Machine-learning estimates, not calculations

1. ordered Hf<sub>0.5</sub>Zr<sub>0.5</sub>O<sub>2</sub> (space group #7), aluminum–potassium defect pair (Al<sub>Zr</sub>–K<sub>i</sub>), compositionally ordered alloy: ML-predicted HSE06 (remark: shallow levels aren't counted) transition level above valence band (+1/0) 0.77 eV
2. α-quartz silica (space group #154), carbon–vacancy defect pair (CO–VSi): ML-predicted HSE06 (remark: shallow levels aren't counted) transition level above valence band (-2/-3) 6.82 eV